Estimates for ideal, clean interfaces

{"compound": "Li₂O(111)/CaO₂(001) interface", "method": "estimated r²SCAN+rVV10", "ideal work of separation [J/m2]": 0.44}
{"compound": "I4/mcm Ir3Si(101) on Pmc21 AlGaN2(010) [wurtzite (10-10)]", "method": "estimated r²SCAN+rVV10", "remark": "this method failed a lab check: work of separation", "ideal work of separation [J/m2]": 2.72}
{"compound": "ZnO(112̄0)/KMgH₃(110) interface", "method": "estimated r²SCAN+rVV10", "ideal work of separation [J/m2]": 1.35}
{"compound": "CaCO₃(213̄4)/BaCu₂Se₂(001) interface", "method": "estimated r²SCAN+rVV10", "ideal work of separation [J/m2]": 0.89}
{"compound": "I4/m Nb5Se4(110) on P63/mmc TiSe(10-10)", "method": "estimated r²SCAN+rVV10", "ideal work of separation [J/m2]": 1.15}
{"compound": "ZrRh₃(110)/HfGe₂(010) interface", "method": "estimated r²SCAN+rVV10", "ideal work of separation [J/m2]": 4.7}
{"compound": "Be(101̄0)/Ru₂B₃(101̄2) interface", "method": "estimated r²SCAN+rVV10", "ideal work of separation [J/m2]": 4.15}
{"compound": "NaAlF₄(010)/CdP₂(110) interface", "method": "estimated r²SCAN+rVV10", "ideal work of separation [J/m2]": 0.3}
{"compound": "Cr₅B₃(101)/DyH₂(110) interface", "method": "estimated r²SCAN+rVV10", "ideal work of separation [J/m2]": 2.99}
{"compound": "TiTc(110)/NbIr(110) interface", "method": "estimated r²SCAN+rVV10", "ideal work of separation [J/m2]": 5.21}
{"compound": "TiSi₂(010) [Cmcm]/TlCl(110) interface", "method": "estimated r²SCAN+rVV10", "remark": "this method failed a lab check: work of separation", "ideal work of separation [J/m2]": 1.02}
{"compound": "Pnma GeSe(100) on Pnma Sb2Se3(100)", "method": "estimated r²SCAN+rVV10", "ideal work of separation [J/m2]": 0.27}
{"compound": "MgCO₃(101̄4)/AgYTe₂(100) interface", "method": "estimated r²SCAN+rVV10", "ideal work of separation [J/m2]": 0.25}
{"compound": "LiPd(101̄0)/BaSiO₃(001) interface", "method": "estimated r²SCAN+rVV10", "remark": "this method failed a lab check: work of separation", "ideal work of separation [J/m2]": 0.88}
{"compound": "R-3m CdCl2(0001) on P21/c La2SiO5(010)", "method": "estimated r²SCAN+rVV10", "ideal work of separation [J/m2]": 0.37}
{"compound": "Im-3m Nb(111) on P-6m2 WN(10-12)", "method": "estimated r²SCAN+rVV10", "ideal work of separation [J/m2]": 5.13}